Read every value below as a machine-learned estimate of what the stated method would give, not as a calculation or measurement. Some random noise has been added.

The value we adopt for the ML-hybrid DFT (HSE06) E_b for neutral pair from neutral constituents (positive means attraction) of Cd_Si-Co_i in zincblende SiGe (F-43m, chemically ordered alloy) is about 2.0 eV.
In the ML-DFT (r2SCAN) description of TiN (001) on FeB-type TiB (210) with B impurities at 1.0e15 cm⁻² where the two meet (remark: not checked against measurements), the work of separation (relaxed, with the impurity staying on whichever surface gives the lower energy) is 1.0 J/m^2.
ML-hybrid DFT (HSE06) | a pair made of Ca substituting for Ga and H substituting for P in zinc blende gallium phosphide | binding energy (positive if they attract) (between neutral defects) | 2.3 eV
Within ML-r2SCAN+rVV10, the relaxed separation energy per unit area for Pd (111) on monoclinic tungsten trioxide-type WO3 (010) with 12.6 atoms/nm² of F between them (remark: this method failed a lab check: a work of adhesion's change between two substrates) comes to about 0.30 J/m^2.
